{"formula": "interface between CuZn(110) and HfSiO₄(101)", "xc": "ML-r2SCAN+rVV10 with HSE06 band edges", "electron barrier [eV]": 3.51}
{"formula": "monolayer SnS on CoSi2(110)", "xc": "ML-r2SCAN+rVV10 with HSE06 band edges", "remark": "this method failed a lab check", "electron barrier [eV]": 1.10}
{"formula": "La₀.₃₈Si₀.₂₅Ta₀.₂₂Na₀.₁₅O₁.₆₉₅ glass", "xc": "ML-r2SCAN with HSE06's shift", "remark": "a learned potential made the glass; this method failed a lab check", "predicted Tauc gap [eV]": 5.37}
{"formula": "cubic Ta₂₁Mn₃Pd₁₆ intermetallic", "sg": "F4̄3m, #216", "xc": "ML-r2SCAN+rVV10", "predicted band gap [eV]": 0.00}